ML-DFT-r2SCAN predicts that the (011) surface of Sr4SIr2TaO12 in P-1 has a work function of 4.01 eV.

ML-DFT-r2SCAN gives the (10-11) surface of LiNi3Ga4 in R-3m a work function of 3.81 eV.

ML-DFT-r2SCAN predicts that the (010) facet of Nb₃Ru₇O₂₀ in No. 13 has a work function of 5.51 eV.

ML-DFT-r2SCAN predicts that the (021) surface of SrIr2SSi in Cmce has a work function of 3.53 eV.

ML-DFT-r2SCAN gives the (100) surface of Ti7Te4 in C2/m a work function of 3.80 eV.

ML-DFT-r2SCAN predicts that the (201̄) facet of Rh₂FeSe₄ in No. 12 has a work function of 4.96 eV.

ML-DFT-PBEsol predicts that the (101) surface of CaBa3Zr2 in P4/mmm has a work function of 2.54 eV.

ML-DFT-r2SCAN gives the (001) surface of FeCoP in P4/nmm a work function of 4.22 eV.